Formula  Symmetry  Functional  Result
Ca3Ta2Ga6Bi2O20  P-1  ML-r2SCAN, quasi-harmonic to first order  direction-averaged linear expansion coefficient α_L(300 K) computed with the r2SCAN functional 6 ppm/°C
hexagonal Hf5Sn3  P63/mcm  ML-DFT (r2SCAN)  average linear thermal expansion coefficient at 300 K 8 ppm/°C